Learned estimates of DFT results for real and hypothetical materials (not simulated directly):

Within ML-r2SCAN, rhombohedral MgPtO3 [#161] is found to have a refraction index of 2.83. Within ML-PBEsol+U, of the electrons alone, at long wavelengths, monoclinic Se2V2O7 [#13] is found to have a refraction index of 2.15. triclinic BaV2O2F8 [#2] was studied in ML-r2SCAN and r2SCAN+rVV10, where its refraction index equals 1.645. monoclinic Li3PrGa5O11 [#5] was studied in ML-HSE06, where its refraction index equals 1.85.